Neural-network predictions for materials that may not exist (not calculations):

Ge–Si0.65625Ge0.28125Sn0.0625 heterointerface, coherently strained to (110)-oriented Si
functional: ML-HSE06 + spin-orbit coupling
remark: this method failed a lab check
hole barrier from the first layer into the second: 0.55 eV